# Predictions of a model fitted to DFT for real and hypothetical materials (not simulated directly)

ThSiTe₄ (I4₁/amd) by ML-r²SCAN -> electron effective mass along c 0.67 m₀